Cd$_{2}$TiC$_{2}$ (P$\bar{3}$m1, no. 164)
functional: ML-DFT (r2SCAN)
predicted electronic band gap: 0.00 eV